ML estimates for real and hypothetical materials (not first-principles results):

TiPt3/Ge(111) Schottky contact by ML-r2SCAN meta-GGA => interface energy 0.54 J/m²
VPt2 on ZnS(001) by ML-r2SCAN meta-GGA => interface energy 1.45 J/m²
Nb3Rh/Si(100) Schottky contact by ML-r2SCAN meta-GGA => interface energy -0.05 J/m²
Dy on ZnO(000-1) by ML-r2SCAN meta-GGA => interface energy -7.10 J/m²
MgB2 on InAlAs2(110) by ML-r2SCAN meta-GGA => interface energy 0.89 J/m²
TiOs on GaN(000-1) by ML-r2SCAN meta-GGA => interface energy 2.05 J/m²
YNi3/Si(110) Schottky contact by ML-r2SCAN meta-GGA => interface energy -0.53 J/m²
VB2/GaP(100) Schottky contact by ML-r2SCAN meta-GGA => interface energy 1.59 J/m²
RhTe/3C-SiC(110) Schottky contact by ML-r2SCAN meta-GGA => interface energy 1.43 J/m²
LaRu2/InGaP2(110) Schottky contact by ML-r2SCAN meta-GGA => interface energy -1.66 J/m²
ScNiGa2/Si(110) Schottky contact, with segregated S by ML-r2SCAN meta-GGA => interface energy 0.32 J/m²
Pd2Si/N-terminated diamond(111) Schottky contact by ML-r2SCAN meta-GGA => interface energy 4.86 J/m²
YCu5/ZnO(000-1) Schottky contact by ML-r2SCAN meta-GGA => interface energy -2.29 J/m²
VRh/Ge(111) Schottky contact by ML-r2SCAN meta-GGA => interface energy 0.05 J/m²
Ti3Ir/AlGaN2(000-1) Schottky contact by ML-r2SCAN meta-GGA => interface energy -0.99 J/m²
CuTe/GaN(000-1) Schottky contact by ML-r2SCAN meta-GGA => interface energy 1.47 J/m²